For Cs3IrCl6O12 (Fm-3m), the room-temperature ML-estimated cell parameter a is 9.56 Å.